# Output of a DFT surrogate for known or invented materials (not simulated directly)

[ML-r2SCAN] hexagonal Ni3Tl2Zn [No. 191]: bulk modulus B0 = 105 GPa
[ML-r2SCAN] Nb3Hf on amorphous SiO2 (remark: a learned potential made the glass; this method failed a lab check): effective workfunction Φ_eff = 3.85 eV